Output of a DFT surrogate for real and hypothetical materials (not calculations).

[ML-r²SCAN] Mg2Sb2S5(0001) surface (#164): ionisation energy = 6.01 eV
[ML-r²SCAN] technetium (Tc) (#225), isolated Ge solute atom: enthalpy of dissolution of the solute from its elemental form = -0.33 eV